A fitted model's guesses for materials that may not exist (not first-principles results)

ML-r²SCAN run on LaYHf₂O₇ (Imma, No. 74) finished: enthalpy of formation = -3.84 eV/atom
ML-r²SCAN run on SrYSn₂O₆ (Pmn2₁, No. 31) finished: enthalpy of formation = -2.54 eV/atom
ML-r2SCAN+rVV10 run on Au·NI₃ (Aem2, No. 39) finished: enthalpy of formation = 0.07 eV/atom
ML-r²SCAN run on Ra₃BiO₂ (P2₁/m, No. 11) finished: enthalpy of formation = -2.05 eV/atom
ML-r²SCAN run on Mn₂Sn (P6̄2m, No. 189) finished: enthalpy of formation = 0.01 eV/atom
ML-r²SCAN run on TiFe₂Co₂B (Cmm2, No. 35) finished: enthalpy of formation = -0.25 eV/atom
ML-r²SCAN run on V₂Fe₅P₂W₅ (P3̄m1, No. 164) finished: enthalpy of formation = -0.15 eV/atom
ML-r²SCAN run on Y₄AuSe₂S (P2/m, No. 10) finished: enthalpy of formation = -1.81 eV/atom
ML-r²SCAN run on GaRuSbO₆ (P4₂nm, No. 102) finished: enthalpy of formation = -1.59 eV/atom
ML-r²SCAN run on CsInGa₂Cl₈ (I4̄2m, No. 121) finished: enthalpy of formation = -1.53 eV/atom
ML-r²SCAN run on Ba12Al27Ni2IrPt (Imm2) finished: enthalpy of formation = -0.35 eV/atom
ML-r²SCAN run on Sr₂Pt₄InAs₃ (P4̄m2, No. 115) finished: enthalpy of formation = -0.82 eV/atom